{"formula": "CeNiSi2", "sg": "Cmcm", "xc": "ML-DFT (r2SCAN)", "estimated band gap [eV]": 0.00}
{"formula": "Sn4As3/AlGaN2(0001) interface", "xc": "ML-DFT (r2SCAN)", "interfacial energy σ [J/m²]": 1.28}
{"formula": "Cd3Be on top of silica", "xc": "ML-DFT (r2SCAN)", "remark": "a learned potential made the glass; this method failed a lab check", "effective metal work function [eV]": 3.80}
{"formula": "LaPd3 on Ge(111)", "xc": "ML-r²SCAN with HSE06 band edges", "remark": "this method failed a lab check", "n-type Schottky barrier [eV]": 0.59}
{"formula": "NiGa2Sb3 (11-20) surface", "sg": "P3m1", "xc": "ML-r²SCAN+rVV10", "E_surf [J/m²]": 0.74}
{"formula": "HfTaC (11-26) surface", "sg": "R-3m", "xc": "ML-DFT (r2SCAN)", "E_surf [J/m²]": 2.33}
{"formula": "ZrTa5B6", "sg": "Pmm2", "xc": "ML-DFT (r2SCAN)", "bulk modulus B_0 [GPa]": 276}
{"formula": "ZrSn on top of zirconia", "xc": "ML-DFT (r2SCAN)", "remark": "a learned potential made the glass", "unrelaxed work of separation [J/m²]": 1.96}
{"formula": "Np5Sn2Ge3Br30", "sg": "P63cm", "xc": "ML-r²SCAN+rVV10", "E_form [eV per atom]": -1.27}
{"formula": "Sr3Mg5Si2Sb4P4", "sg": "P1", "xc": "ML-DFT (r2SCAN)", "bulk modulus B_0 [GPa]": 46.6}
{"formula": "Pm-3m YbHg(110) on P4/mbm KAlF4(001)", "xc": "ML-r²SCAN+rVV10 with HSE06 band edges", "remark": "this method failed a lab check", "n-type Schottky barrier [eV]": 2.65}
{"formula": "nickel(111)–monolayer tungsten diselenide interface", "xc": "ML-r²SCAN+rVV10", "unrelaxed work of separation W_sep [J/m²]": 1.07}